Throughout this document, values are a machine-learned model's estimates of what the named functional would produce, not calculations or measurements. Some random noise has been added.

Using ML-estimated HSE, we find that the binding energy of the complex (energy cost of separating the pair) for neutral pair from neutral constituents for In on Si's site next to interstitial Co in zinc-blende SiGe (F-43m, an ordered alloy) is 1.0 eV.
The short answer is that the ML-estimated HSE binding energy (positive if they attract) (between neutral defects) for the complex formed by S at an interstitial site and Nb incorporated on the Zr sublattice in zircon-type ZrSiO4 is 4.35 eV.
The total binding energy (fully separated minus clustered, neutral charge states throughout) that ML-estimated HSE assigns to the dopant-decorated vacancy BeS2V in Si is 7.1 eV.
For one Pd atom in an interstitial position sitting between the La$_{0.6}$Al$_{0.4}$O$_{1.5}$ film and the Ge(001) surface (remark: an idealized interface; a learned potential made the glass), the segregation energy (negative when the best interface site is more stable than a site inside the semiconductor) at the ML-estimated r²SCAN level of theory is -0.2 eV.
Evaluating the complex binding energy (sum of the two neutral formation energies minus that of the neutral pair) for an extra Ni atom on the monolayer in the first coordination shell of Zr occupying one Mo site in monolayer MoSe$_{2}$ with ML-estimated HSE gives 1.9 eV.
With exchange and correlation described by ML-estimated HSE, the interstitial trapping energy for an extra Ta atom between lattice sites held at a complex of one vacancy and three In on adjoining lattice sites in Ge (remark: all defects neutral) is 1.85 eV.
The ML-estimated HSE value of the binding energy E_b for neutral pair from neutral constituents (energy cost of separating the pair) for the (Te_As + Clᵢ) complex in zinc-blende aluminium arsenide is 1.7 eV.
The ML-estimated HSE prediction for the binding energy (separated minus paired, all defects neutral) of the As_S substitutional defect next to a single Ni atom replacing Mo in monolayer MoS$_{2}$ is 1.5 eV.
